A fitted model's guesses for possibly hypothetical materials.

When the Ca<sub>0.5</sub>Pb<sub>0.5</sub>Zr<sub>0.5</sub>Ge<sub>0.5</sub>O<sub>3</sub>/AgNbO<sub>3</sub> heterojunction (substrate: Ca<sub>0.5</sub>Pb<sub>0.5</sub>Zr<sub>0.5</sub>Ge<sub>0.5</sub>O<sub>3</sub>(001)) is calculated with an ML model of a dielectric-dependent hybrid + SOC (remark: this method failed a lab check), the valence band step from AgNbO<sub>3</sub> to Ca<sub>0.5</sub>Pb<sub>0.5</sub>Zr<sub>0.5</sub>Ge<sub>0.5</sub>O<sub>3</sub> is 0.19 eV.
We ran ML-r²SCAN+rVV10 on Bi<sub>2</sub>BrCdClO<sub>4</sub>Zn in Pm and found that its B<sub>0</sub> is 47.4 GPa.
We ran ML-r²SCAN+rVV10 with HSE06 band edges on Li<sub>2</sub>Te (111) deposited on SrCu<sub>2</sub>O<sub>2</sub> (100) and found that its valence band step from SrCu<sub>2</sub>O<sub>2</sub> to Li<sub>2</sub>Te is 0.18 eV.
When Be<sub>2</sub>MgMn<sub>2</sub>O<sub>16</sub>P<sub>4</sub> in P1 is calculated with ML-r²SCAN+U, the m<sub>e</sub>* is 3.7 m_0.
We ran ML-r²SCAN+U on a neutral Mn vacancy in RaYMn2O5 in P4/mmm (Mn-rich) and found that its defect formation energy is 2.71 eV.
We ran ML-r²SCAN+rVV10 on Pnma Co2Si(101) on R-3m Ca2Pt3O8(0001) (remark: this method failed a lab check) and found that its work of separation W<sub>sep</sub> is 2.32 J/m2.
When amorphous Hf-Sn-O (cation ratio Hf:Sn = 96:4) is calculated with ML-r²SCAN (remark: a learned potential made the glass), the total dielectric constant (electronic + ionic) is 19.0.
We ran ML-r²SCAN on Ba<sub>5</sub>Sr<sub>6</sub>Y<sub>5</sub> in P6<sub>3</sub>mc and found that its predicted electronic band gap is 0.00 eV.
We ran ML-r²SCAN on Cr<sub>3</sub>Ni/ZrO<sub>2</sub> (remark: a learned potential made the glass) and found that its work per unit area to separate the interface without relaxation is 2.87 J/m2.
When MoO<sub>5</sub>S in P-1 is calculated with ML-r²SCAN+U, the B<sub>0</sub> is 70 GPa.
When Bi<sub>4</sub>SrYZn<sub>2</sub> in P4/mmm is calculated with ML-r²SCAN+rVV10, the B<sub>0</sub> is 49.9 GPa.
We ran ML-r²SCAN on Va<sub>Al</sub><sup>0</sup> in Al<sub>2</sub>CdS<sub>4</sub> in Fd-3m (Al-rich) and found that its defect formation energy is 6.64 eV.
We ran ML-r²SCAN on Ba<sub>14</sub>Cl<sub>4</sub>Cs<sub>6</sub>F<sub>31</sub>Tl in C2/c and found that its E<sub>f</sub> is -3.67 eV per atom.
When amorphous SiZrWON (17.3 at.% Si, 11.2 at.% Zr, 7.6 at.% W, 31.9 at.% O and 31.9 at.% N) is calculated with ML-r²SCAN+rVV10 (remark: a learned potential made the glass), the formation energy E<sub>f</sub> is -2.04 eV per atom.
When the V (110)–Ta<sub>3</sub>N<sub>5</sub> (110) (pseudobrookite structure) interface is calculated with ML-r²SCAN+rVV10 with HSE06 band edges, the n-type barrier height is 0.24 eV.
We ran ML-r²SCAN on a Ca<sub>5</sub>Sb<sub>3</sub> contact on BeTe (110) and found that its γ<sub>int</sub> is -0.76 J/m2.